- W3Sb2O12 (R32), W and Sb on each other's sites, charge: 0: ML-r²SCAN+U energy required to interchange two atoms on nearby lattice sites 3.29 eV
- Li2 N4 Ti3 (C2/m, #12), paired Ti-on-Li and Li-on-Ti antisites, charge: 0: ML-r2SCAN energy required to interchange two atoms on nearby lattice sites 1.42 eV
- As2 Cu2 O7 (Pbcm, #57), paired Cu-on-As and As-on-Cu antisites, charge: 0: ML-r2SCAN energy required to interchange two atoms on nearby lattice sites 2.98 eV
- LiPmSmSe (P4mm), Pm and Sm on each other's sites, charge: 0: ML-r2SCAN energy required to interchange two atoms on nearby lattice sites -0.04 eV
- Pd1 Rh1 Te4 (P2_1/c, #14), paired Pd-on-Rh and Rh-on-Pd antisites, charge: 0: ML-r2SCAN energy required to interchange two atoms on nearby lattice sites 0.35 eV
- Mn3Nb6O11 (P-3m1), Mn and Nb on each other's sites, charge: 0: ML-r2SCAN energy required to interchange two atoms on nearby lattice sites 2.25 eV
- MgCuSi (P63/mmc), Si and Cu on each other's sites, charge: 0: ML-r2SCAN energy required to interchange two atoms on nearby lattice sites 0.80 eV
- Eu2 Mg1 O4 (Fd-3m, #227), paired Eu-on-Mg and Mg-on-Eu antisites, charge: 0: ML-r2SCAN energy required to interchange two atoms on nearby lattice sites 1.40 eV
- Al2 Cu4 Ti3 (I4/mmm, #139), paired Al-on-Ti and Ti-on-Al antisites, charge: 0: ML-r2SCAN energy required to interchange two atoms on nearby lattice sites 0.68 eV
- HfWC2 (R-3m), C and Hf on each other's sites, charge: 0: ML-r2SCAN energy required to interchange two atoms on nearby lattice sites 12.78 eV
- Ag2HfS3 (C2/m), Hf and S on each other's sites, charge: 0: ML-r²SCAN+rVV10 energy required to interchange two atoms on nearby lattice sites 7.63 eV
- KSbO3-type AgBiO3, paired Bi-on-O and O-on-Bi antisites, charge: 0: ML-r2SCAN energy required to interchange two atoms on nearby lattice sites 5.20 eV